Estimates, from a fitted model

# ML-estimated formation enthalpy [eV per atom]; ML-estimated highest phonon frequency [cm⁻¹]; ML-estimated thermal conductivity [W/(m K)]
Mo0.7Pt1.3, -0.29 200 45.3
MnOsS4, -0.60 440 7.3
intermetallic Ag0.97Au0.03, 0.00 170 361
palladium telluride (Pd16Te7), -0.35 210 9.6
CaFe(SnO3)2, -2.18 700 4.34
CeB2, -0.70 710 31.8
KLaRb3GaCl10, -2.23 330 0.53
Fe(MnO4)2, -1.25 930 3.03
magnesium arsenide (MgAs2), -0.41 310 3.98
RbH2ClO, -1.49 2400 1.01
MoSeO5, -1.46 990 2.21
Sr2ErSbO6, -3.05 750 2.80
thallium sulfide (TlS3), -0.16 460 0.91
PrTeF, -2.87 270 2.28
KClF2, -1.78 520 1.07
CaDy2, -0.02 130 16.9